All values below are estimates from a machine-learned model of what the named method would give, not calculations or measurements. Some random noise has been added.

Density functional theory with ML-estimated HSE06 puts the pair stabilization energy (energy saved by combining two neutral defects into a neutral complex) for one Ge atom in place of a host Ga atom with Zn on the Ga sublattice as its nearest neighbour in GaSb (F-43m) at 0.9 eV.
Within the ML-estimated HSE06 approximation, the neutral complex binding energy for the nearest-neighbour pair of Hf at a site normally held by Si and an interstitial Mn atom in ZrSiO4 takes the value 0.98 eV.
Here the defect binding energy (pair and separate parts all uncharged, positive means bound) for one Fe atom in place of a host Zr atom adjacent to an extra B atom between lattice sites in ZrO2 (P21/c) is given by ML-estimated HSE06 as about 5.8 eV.
When S at a site normally held by O next to the Ti-on-Al substitution in θ-Al2O3 is treated with ML-estimated HSE06, the association energy (energy released on pairing, with all species neutral) is about 0.1 eV.
Using ML-estimated HSE06, we find that the pair binding energy for a defect pair in rutile SnO2 with the Ba_Sn substitutional defect next to the S-on-O substitution (remark: all defects neutral) is 0.60 eV.
System: the nearest-neighbour configuration of a vacancy left by a missing Zn atom and interstitial Co in ZnSe; functional: ML-estimated HSE06; pair binding energy (energy of the isolated neutral defects minus that of the neutral pair): 4.2 eV.
ML-estimated HSE06 | an interstitial B atom paired with one O atom in an interstitial position at nearest-neighbour distance in AlAs | neutral-pair binding energy | about 3.2 eV
The ML-estimated HSE06 binding energy (separated minus paired, all defects neutral) for the H-on-S substitution and H substituting for S in adjacent positions in the monolayer WS2 lattice is 0.8 eV.
For the neutral-pair binding energy of an interstitial C atom as a nearest neighbour of substitutional Si on the Ti site in SrTiO3 (I4/mcm), ML-estimated HSE06 yields 2.3 eV.
This section concerns bulk 2H-WS2 containing Ba occupying one W site and Si at a site normally held by S as nearest neighbours, whose pair binding strength (energy by which the neutral pair lies below its separate neutral constituents) in ML-estimated HSE06 is about 1.59 eV.
The neutral-pair binding energy (positive when the pair is more stable than its separate neutral parts) that ML-estimated HSE06 assigns to one Pd atom in place of a host Mo atom and an extra Ti atom on the monolayer on neighbouring sites in monolayer MoS2 is 4.87 eV.
With the ML-estimated HSE06 functional, the pairwise binding energy for a defect pair in hexagonal La2O3 with a single Sc interstitial next to one Sb atom in place of a host O atom (remark: all defects neutral) works out to 3.4 eV.
The predicted neutral binding energy (referenced to the two isolated neutral defects, positive if pairing is favoured) for the centre in wurtzite GaN resulting from the capture of the Mo interstitial by the N vacancy, using ML-estimated HSE06, is 3.05 eV.
